- hexagonal FLa₃O₁₂Si₃Sr₂ in No. 176: ML-r2SCAN (remark: without LO-TO splitting) highest phonon wavenumber at q = 0 (without LO–TO splitting) 992 cm⁻¹